Properties predicted by machine learning.

According to ML-r2SCAN+U and HSE06, Ca5Fe10Te12Se8 [Pc] has a static dielectric constant of 13.8.